Estimated by a model fitted to DFT

estimated HSE run on monoclinic HfO2 (space group P21/c, monoclinic), P_Hf–As_O (remark: shallow levels aren't counted) finished: (+8/+6) transition level above the valence band = 0.56 eV
ML-HSE run on 4H-SiC (space group P63mc), Cu on C's site next to Ge on Si's site (remark: shallow levels aren't counted) finished: (-1/-2) double acceptor level above the valence band = 2.13 eV
surrogate HSE run on α-Al2O3 (space group R-3c), Lu on Al's site next to Te on O's site (remark: shallow levels aren't counted) finished: (+2/+1) double donor level above the valence band = 1.87 eV